{"compound": "Bi3Ta on top of a-ZrO2", "method": "ML-r2SCAN", "remark": "a learned potential made the glass; this method failed a lab check", "EWF [eV]": 4.35}
{"compound": "RbZrS2F", "space_group": "P2_1/m, #11", "system": "antisite zirconium on the fluorine sublattice", "method": "ML-HSE06", "remark": "further charges may be stable", "ε(0/−) − E_v [eV]": 2.49}
{"compound": "Al0.125Ga0.875As0.75Sb0.25/AlAs on GaAs(001)", "method": "ML-HSE06 + spin-orbit coupling", "remark": "this method failed a lab check", "valence band offset of Al0.125Ga0.875As0.75Sb0.25 with respect to AlAs [eV]": 0.93}
{"compound": "Sr-Ga-Ag compound SrGa2Ag7", "space_group": "Pm-3m, #221", "system": "(Ag_Ga + Ga_Ag) defect complex, charge: 0", "method": "ML-r2SCAN", "energy required to interchange two atoms on nearby lattice sites [eV]": -0.01}
{"compound": "CsSmS2", "space_group": "P63/mmc", "system": "(30-31) surface, from the bulk band edges", "method": "ML-HSE06", "remark": "4f levels left out", "VBM depth below vacuum [eV]": 4.90}
{"compound": "SrTa on top of a-ZrO2", "method": "ML-r2SCAN", "remark": "a learned potential made the glass", "work of adhesion W_ad for rigid separation [J/m2]": 2.91}
{"compound": "BaSr6Ca3", "space_group": "P-1", "method": "ML-r2SCAN", "heat of formation [eV atom⁻¹]": 0.03}
{"compound": "Na2AuNpO6 (sodium gold neptunium oxide)", "space_group": "C2/m, #12", "method": "ML-r2SCAN", "ε_inf": 5.24}
{"compound": "a-Al0.45Si0.41Ti0.14O1.27N0.34", "method": "ML-r2SCAN", "remark": "a learned potential made the glass", "formation energy per atom [eV atom⁻¹]": -2.59}
{"compound": "molybdenum disilicide (001) on an AlInN2 (010) [wurtzite (10-10)] substrate", "method": "ML-r2SCAN+rVV10 with HSE06 band edges", "remark": "this method failed a lab check", "electron barrier height [eV]": 0.28}
{"compound": "a-Y2O3–SrO–Al2O3 (33.3 mol% Y2O3, 48.5 mol% SrO, 18.2 mol% Al2O3)", "method": "ML-r2SCAN", "remark": "a learned potential made the glass", "low-frequency dielectric constant": 14.3}
{"compound": "Ca8Ni4Te3O9", "space_group": "Cmc21", "method": "ML-G0W0 with spin-orbit coupling", "estimated band gap [eV]": 1.51}
{"compound": "SnSeS2", "space_group": "C2/c, #15", "method": "ML-r2SCAN+rVV10", "effective mass of holes [m_0]": 0.90}
{"compound": "Be2Al3InS8 (beryllium aluminum indium sulfide)", "space_group": "P1, #1", "method": "ML-r2SCAN", "heat of formation [eV atom⁻¹]": -1.14}
{"compound": "a-Si68Se13S19 (at.%)", "method": "ML-r2SCAN with HSE06's shift", "remark": "a learned potential made the glass; this method failed a lab check", "estimated Tauc optical gap [eV]": 1.63}
{"compound": "TaMo3PdPtN3", "space_group": "P2/c, #13", "method": "ML-HSE06", "estimated band gap [eV]": 0.00}
{"compound": "a-Si0.39Hf0.35Zr0.26O0.78N0.81", "method": "ML-r2SCAN", "remark": "a learned potential made the glass", "low-frequency dielectric constant": 17.8}
{"compound": "indium (101) bonded to hafnium carbide (110)", "method": "ML-r2SCAN+rVV10", "remark": "this method failed a lab check", "work of interfacial separation per unit area [J/m2]": 2.80}
{"compound": "Y2CuHfO6 (yttrium copper hafnium oxide)", "space_group": "Pc, #7", "method": "ML-r2SCAN", "compression modulus [GPa]": 152}
{"compound": "nickel germanide/InGaP2 (001) Schottky junction", "method": "ML-r2SCAN", "energy per unit interface area [J/m2]": 0.96}
{"compound": "tantalum phosphide (001) on a tin monosulfide (100) substrate", "method": "ML-r2SCAN+rVV10 with HSE06 band edges", "remark": "this method failed a lab check", "electron barrier height [eV]": 0.29}
{"compound": "Cu2FeGaS4 (copper iron gallium sulfide)", "space_group": "P222_1, #17", "method": "ML-HSE06", "estimated band gap [eV]": 1.47}
{"compound": "Ti3Ni15Te14 (titanium nickel telluride)", "space_group": "P-43m, #215", "method": "ML-r2SCAN", "G [GPa]": 30.9}
{"compound": "PuVO4 (plutonium vanadium oxide)", "space_group": "C2/m, #12", "method": "ML-HSE06", "ε_inf": 4.55}